Output of a DFT surrogate for possibly hypothetical materials

| crystal | space group | system | method | remark | (0/+) thermodynamic transition level above the valence band edge [eV] |
|---|---|---|---|---|---|
| Al2O3 | Pbcn | Ti on Al's site | ML-HSE06 | further charges may be stable | 3.9 |
| Ba3S2Se | Fdd2 | selenium antisite on the barium site | ML-HSE06 | further charges may be stable | 0.7 |